README: all listed values are machine-learned estimates of what the stated method would give and should not be cited as calculations or measurements. Some random noise has been added.

Method: ML-predicted r2SCAN; property: best-site segregation energy; structure: interstitial tungsten at the buried interface of Au₂Ga (relaxed from COD 1510410)-covered Si(110) (remark: an idealized interface); value: -1.2 eV.
For Br_{Ge}–Pt_{i} in zinc-blende SiGe (compositionally ordered alloy), ML-predicted HSE06 gives the binding energy (positive if they attract) (between neutral defects) as 2.32 eV.
When the chlorine-boron pair (ClS–BMo) in molybdenite (molybdenum disulfide) (P63/mmc) is treated with ML-predicted HSE06, the binding energy for neutral defects (isolated defects minus complex) is about 2.02 eV.
Q: What is the ML-predicted r2SCAN relaxed adhesion energy (work per area to split the interface, minimized over which surface keeps the impurity) for the W(110)/Ta-terminated tungsten carbide-type TaN(0001) interface after the addition of oxygen at a dose of 2.1e14 cm^-2 (remark: not checked against measurements)? A: about 5.6 J m-2.
Note on a defect pair of a Te-on-O substitution and Cu at an interstitial site (Te$_\text{O}$–Cu$_\text{i}$) in rutile (TiO$_2$): binding energy E$_b$ for neutral defects (> 0 is attractive) with ML-predicted HSE06 is -1.0 eV.
For the tin-on-Si substitution at an interface site in the ZrGe (FeB type)/Si(001) stack (remark: an idealized interface), ML-predicted r2SCAN gives the segregation energy (dopant energy at the best interface site minus that inside the semiconductor) as -0.5 eV.
Our ML-predicted HSE06 estimate of the pairing energy (isolated defects minus complex) for neutral pair from neutral constituents for the (C$_{\mathrm{Si}}$ + Pt$_{\mathrm{Si}}$) complex in zinc-blende Si$_{0.5}$Ge$_{0.5}$ (an ordered alloy) is -0.1 eV.
Evaluating the interfacial work of separation for Ga(010) on VN(110) with boron at an areal density of 1.7 nm^-2 trapped beneath the film (remark: this method has passed no lab check, and failed one on pairs that react) with ML-predicted r2SCAN+rVV10 gives 2.12 J m-2.
The short answer is that the ML-predicted r2SCAN+rVV10 relaxed interfacial work of separation for Ta-terminated tungsten carbide-type TaN(0001) coated with K(110), with an amount of carbon equivalent to 0.83 ML at the boundary (remark: this method has passed no lab check, and failed one on pairs that react) is 1.37 J m-2.
Q: What is the ML-predicted HSE06 association energy for neutral pair from neutral constituents (energy released on pairing) for the carbon–beryllium complex (C_O–Be_La) in hexagonal lanthana (P-3m1)? A: 1.0 eV.
The entry for the NiAl(110)/TaB(111) boundary decorated with an amount of carbon equivalent to 0.60 ML (remark: not checked against measurements) records the ML-predicted r2SCAN relaxed separation work (lower of the values for leaving the impurity on the film or on the substrate) as 2.3 J m-2.
Entry for Tl(0001) in contact with ZrC(001) across an interface containing 1.4e15 boron atoms per square centimetre (remark: this method has passed no lab check, and failed one on pairs that react): ML-predicted r2SCAN+rVV10 interfacial work of separation = 0.7 J m-2.
According to ML-predicted HSE06, the binding energy (positive if they attract) (between neutral defects) for Cu on Si's site next to interstitial C in zinc-blende SiGe (F-43m, an ordered alloy) equals about 1.50 eV.
If ML-predicted HSE06 is used for a defect pair of nitrogen at the carbon position and chlorine at the carbon position (N_C–Cl_C) in zincblende carborundum, the resulting complex binding energy (positive = bound) for neutral pair from neutral constituents is about 1.7 eV.
The association energy for neutral pair from neutral constituents (positive = bound) for a vanadium-on-aluminum substitution neighboring a lanthanum-site vacancy in rhombohedral lanthanum aluminate, according to ML-predicted HSE06, is 4.8 eV.
Entry for Ta(110)/tetragonal zirconia-type HfO₂(101) with an amount of oxygen equivalent to 0.56 ML between film and substrate (remark: not checked against measurements): ML-predicted r2SCAN relaxed work of adhesion = 1.5 J m-2.
In the case of the YAs (rock salt)/Si(001) heterointerface hosting the Al_Si substitutional defect (remark: an idealized interface), the interface segregation energy (lowest-energy interface site minus semiconductor bulk site) from ML-predicted r2SCAN is -1.0 eV.
